Estimates for ideal, clean interfaces

At the ML-r2SCAN+rVV10 level, trigonal Co2AlSi2(01-11)/tetragonal Cu2CdSnS4(001) (remark: this method failed a lab check: work of separation) shows a work of separation of 1.1 J/m².

At the ML-r2SCAN+rVV10 level, trigonal SiTe2(10-10)/cubic V3Ge(111) shows a work of separation of 3.1 J/m².

According to ML-r2SCAN+rVV10, hcp Er(10-10)/cubic ScS(100) has a work of separation of 1.6 J/m².

At the ML-r2SCAN+rVV10 level, face-centered cubic Pt(110)/cubic SrS(100) (remark: this method failed a lab check: work of separation) shows a work of separation of 1.7 J/m².

At the ML-r2SCAN+rVV10 level, tetragonal Cr5B3(112)/hexagonal Hf(10-11) shows a work of separation of 5 J/m².

According to ML-r2SCAN+rVV10, P4/mbm RbAlF4(001) on P4/nmm BaHCl(001) has a work of separation of 0.1 J/m².

According to ML-r2SCAN+rVV10, C49 ZrSi2(021)/tetragonal MnPd(110) has a work of separation of 3.1 J/m².

According to ML-r2SCAN+rVV10, P63/mmc Nd(0001) on Fm-3m La(100) has a work of separation of 1.7 J/m².

At the ML-r2SCAN+rVV10 level, face-centered cubic Pt(111)/tetragonal Cr5B3(101) shows a work of separation of 5.3 J/m².

According to ML-r2SCAN+rVV10, hexagonal Hf5Ge3(0001)/cubic CoAl(110) has a work of separation of 3.3 J/m².

According to ML-r2SCAN+rVV10, hexagonal VB2(10-12)/C11b TaNi2(001) has a work of separation of 5.3 J/m².

According to ML-r2SCAN+rVV10, hexagonal SrPd5(0001)/cubic TmAu(100) has a work of separation of 4 J/m².

At the ML-r2SCAN+rVV10 level, tetragonal ZrAl3(101)/cubic GaAs(110) (remark: this method failed a lab check: work of separation) shows a work of separation of 1.8 J/m².

At the ML-r2SCAN+rVV10 level, hexagonal VB2(10-11)/orthorhombic AlGaN2(010) [wurtzite (10-10)] (remark: this method failed a lab check: work of separation) shows a work of separation of 1.7 J/m².

According to ML-r2SCAN+rVV10, Fm-3m ZrN(100) on Fd-3m Bi2Ir2O7(100) has a work of separation of 2.8 J/m².

According to ML-r2SCAN+rVV10, hexagonal Pt2Ge(11-21)/hexagonal Zr(10-11) has a work of separation of 4.4 J/m².

According to ML-r2SCAN+rVV10, hexagonal NbN(10-10)/wolframite-type ZnWO4(111) (remark: this method failed a lab check: work of separation) has a work of separation of 0.6 J/m².

According to ML-r2SCAN+rVV10, matlockite-type BaHBr(001)/hexagonal MgTe(10-10) has a work of separation of 0.2 J/m².

At the ML-r2SCAN+rVV10 level, tetragonal Mo3B2(110)/tetragonal V8N(110) shows a work of separation of 6.3 J/m².

According to ML-r2SCAN+rVV10, I4/m Ga2Te5(100) on P-62m CaAgP(10-10) has a work of separation of 1.1 J/m².

According to ML-r2SCAN+rVV10, cubic CdSe(100)/cubic KZnF3(100) has a work of separation of 0.6 J/m².

According to ML-r2SCAN+rVV10, TiSi2(001) [Fddd]/face-centered cubic Pd(110) has a work of separation of 4.2 J/m².

According to ML-r2SCAN+rVV10, tetragonal Y2BiO2(001)/P-AuBr(001) (remark: this method failed a lab check: work of separation) has a work of separation of 2.7 J/m².

According to ML-r2SCAN+rVV10, AgMg(110) on top of N-terminated tungsten carbide-type TaN(0001) (remark: this method has passed no lab check, and failed one on pairs that react) has a work of separation of 3.3 J/m².